Estimates for ideal, clean interfaces

| Formula | Method | Ideal work of separation (W_sep) [J m⁻²] |
|---|---|---|
| Pnma Ru4Si3(001) on Fm-3m ScSe(100) | surrogate r2SCAN+rVV10 | 2.4 |